{"compound": "single-layer α-In2Se3 (tetrahedral In down) contacted by Sn(100)", "method": "ML-r²SCAN+rVV10", "unrelaxed work of separation W_sep [J m-2]": 0.30}
{"compound": "single-layer MoSe2 contacted by Pt(110)", "method": "ML-r²SCAN+rVV10", "unrelaxed work of separation W_sep [J m-2]": 1.51}
{"compound": "single-layer WSSe (S side down) contacted by NiTe2", "method": "ML-r²SCAN+rVV10", "unrelaxed work of separation W_sep [J m-2]": 0.29}
{"compound": "single-layer GaS contacted by Zr(10-10)", "method": "ML-r²SCAN+rVV10", "unrelaxed work of separation W_sep [J m-2]": 6.40}
{"compound": "single-layer MoS2 contacted by Pd(100)", "method": "ML-r²SCAN+rVV10", "unrelaxed work of separation W_sep [J m-2]": 1.66}
{"compound": "single-layer MoS2 contacted by Bi(01-12)", "method": "ML-r²SCAN+rVV10", "unrelaxed work of separation W_sep [J m-2]": 0.36}
{"compound": "monolayer MoSi2N4 on Tl(0001)", "method": "ML-r²SCAN+rVV10", "unrelaxed work of separation W_sep [J m-2]": 0.33}
{"compound": "single-layer MoS2 contacted by Co(10-10)", "method": "ML-r²SCAN+rVV10", "unrelaxed work of separation W_sep [J m-2]": 1.35}
{"compound": "single-layer α-In2Se3 (tetrahedral In down) contacted by Ru(0001)", "method": "ML-r²SCAN+rVV10", "unrelaxed work of separation W_sep [J m-2]": 2.20}
{"compound": "single-layer WSe2 contacted by Ni(100)", "method": "ML-r²SCAN+rVV10", "unrelaxed work of separation W_sep [J m-2]": 1.25}
{"compound": "single-layer SnSe2 contacted by HfN(100)", "method": "ML-r²SCAN+rVV10", "unrelaxed work of separation W_sep [J m-2]": 2.98}
{"compound": "single-layer ZrNCl contacted by TiN(100)", "method": "ML-r²SCAN+rVV10", "unrelaxed work of separation W_sep [J m-2]": 0.80}
{"compound": "monolayer BiOBr on Rh(111)", "method": "ML-r²SCAN+rVV10", "unrelaxed work of separation W_sep [J m-2]": 0.60}
{"compound": "monolayer PtSe2 on Nb2CS2", "method": "ML-r²SCAN+rVV10", "unrelaxed work of separation W_sep [J m-2]": 0.31}
{"compound": "single-layer ZrSe2 contacted by ZrSiTe", "method": "ML-r²SCAN+rVV10", "unrelaxed work of separation W_sep [J m-2]": 0.27}
{"compound": "monolayer MoSe2 on Zn(10-10)", "method": "ML-r²SCAN+rVV10", "unrelaxed work of separation W_sep [J m-2]": 0.43}